# Predictions of a model fitted to DFT for real and hypothetical materials

We ran ML-DFT (r2SCAN) on an IrGe contact to CdTe(110) and found that its specific interface energy γi is 1.01 J/m^2. We ran ML-hybrid DFT (HSE06) on LaCr₁₀O₁₅ in Cmce, no. 64 and found that its estimated Eg is 0.47 eV.